crystal & functional & remark & result \\
\hline
In0.25Al0.75N/Al0.5625Ga0.4375N on Al0.75Ga0.25N(0001) & ML-HSE06+SOC & this method failed a lab check & ΔEc (Al0.5625Ga0.4375N relative to In0.25Al0.75N) 0.72 eV \\
In0.5Ga0.5P/Zn0.6875Mg0.3125S0.875Se0.125 on GaAs(001) & ML-HSE06+SOC & this method failed a lab check & ΔEc (Zn0.6875Mg0.3125S0.875Se0.125 relative to In0.5Ga0.5P) 0.15 eV \\
In0.125Al0.6875Ga0.1875As/GaAs0.375P0.625 on Al0.6875Ga0.3125P0.625Sb0.375(110) & ML-HSE06+SOC & this method failed a lab check & ΔEc (GaAs0.375P0.625 relative to In0.125Al0.6875Ga0.1875As) -0.22 eV \\
Hg0.1875Zn0.8125Se/germanium on InP(001) & ML-HSE06+SOC & this method failed a lab check & ΔEc (Ge relative to Hg0.1875Zn0.8125Se) -0.10 eV \\
In0.1875Al0.8125As0.0625P0.9375/germanium on GaAs(001) & ML-HSE06+SOC & this method failed a lab check & ΔEc (Ge relative to In0.1875Al0.8125As0.0625P0.9375) 0.18 eV \\
In0.5Al0.125Ga0.375As/Al0.875Ga0.125As0.125Sb0.875 on GaSb(001) & ML-HSE06+SOC & this method failed a lab check & ΔEc (Al0.875Ga0.125As0.125Sb0.875 relative to In0.5Al0.125Ga0.375As) 1.16 eV \\
Hg0.125Zn0.4375Cd0.4375S0.4375Te0.5625/Cd0.875Mg0.125Se on ZnTe(001) & ML-HSE06+SOC & this method failed a lab check & ΔEc (Cd0.875Mg0.125Se relative to Hg0.125Zn0.4375Cd0.4375S0.4375Te0.5625) -0.25 eV \\
In0.375Al0.625As/MgSe0.6875Te0.3125 on In0.1875Ga0.8125Sb(001) & ML-HSE06+SOC & this method failed a lab check & ΔEc (MgSe0.6875Te0.3125 relative to In0.375Al0.625As) 0.62 eV \\
In0.375Ga0.625As0.3125P0.6875/AlAs0.6875P0.3125 on GaAs(001) & ML-HSE06+SOC & this method failed a lab check & ΔEc (AlAs0.6875P0.3125 relative to In0.375Ga0.625As0.3125P0.6875) -0.08 eV \\
magnesium telluride/CdSe0.5625Te0.4375 on CdTe(001) & ML-HSE06+SOC & this method failed a lab check & ΔEc (CdSe0.5625Te0.4375 relative to MgTe) -1.48 eV \\
cadmium telluride/MgSe0.625Te0.375 on MgS0.3125Te0.6875(001) & ML-HSE06+SOC & this method failed a lab check & ΔEc (MgSe0.625Te0.375 relative to CdTe) 0.57 eV \\
AlAs0.625P0.375/Al0.3125Ga0.6875As0.0625Sb0.9375 on Cd0.625Mg0.375S(110) & ML-HSE06+SOC & this method failed a lab check & ΔEc (Al0.3125Ga0.6875As0.0625Sb0.9375 relative to AlAs0.625P0.375) 0.26 eV \\